| compound | space group | theory | shear modulus [GPa] |
|---|---|---|---|
| NdRh2Ge2 | P-3m1 | ML-r2SCAN meta-GGA | 52 |
| orthorhombic As4 Ca3 Co4 | Amm2 | ML-r2SCAN meta-GGA | 47.1 |
| rhombohedral silver bismuth disulfide (AgBiS₂) | R3̄m | ML-r2SCAN+rVV10 | 19.5 |
| CaRu12B6 | R-3m | ML-r2SCAN meta-GGA | 107 |